A fitted model's guesses for known or invented materials:

ML-DFT-r2SCAN gives Cs1 Pt4 Tl3 (Cmcm) a shear elastic modulus of 19.2 GPa.
ML-r2SCANh gives barium peroxide (C2) an ε(0) of 12.3.
ML-DFT-HSE06 predicts that In(NO3)3 (Cc) has an electronic contribution to the dielectric constant of 2.33.
ML-DFT-r2SCAN gives Nb4SiC3 (P63/mmc) a shear elastic modulus of 133 GPa.
ML-r2SCAN+rVV10 predicts that Al1 C1 Li1 (P63/mmc) (temperature: 300) has a κL (avg., isotopically pure, 300 K, r2SCAN-BTE) of 32.4 W m⁻¹ K⁻¹.
ML-DFT-r2SCAN predicts that B12 Nb8 Nd1 V4 (Pa-3) has a shear elastic modulus of 170 GPa.
ML-r2SCAN with HSE06 band edges gives Pd/diamond(110) (remark: this method failed a lab check) an electron Schottky barrier of 3.97 eV.
ML-DFT-HSE06 predicts that the Cd1 Ga1 S1 Sb1(11-20) surface (R3m) (from the bulk band edges) has a VBM depth below vacuum of 5.03 eV.
ML-DFT-r2SCAN predicts that calcium zirconate (R-3c) (300 K) has a phonon thermal conductivity of the isotopically pure crystal of 4.4 W m⁻¹ K⁻¹.
ML-r2SCAN+D3 predicts that amorphous Sb13Se87 (remark: a learned potential made the glass) has an estimated band gap (tail states excluded) of 1.27 eV.
ML-r2SCAN+rVV10 predicts that the C2H20CuLi2N6O22P6(001) surface (P-1) (from the bulk band edges) has a VBM depth below vacuum of 6.14 eV.
ML-r2SCAN with HSE06's shift gives amorphous 77.5HfO2·12.4Y2O3·10.1SiO2 (remark: a learned potential made the glass; this method failed a lab check) an estimated Tauc optical gap of 5.58 eV.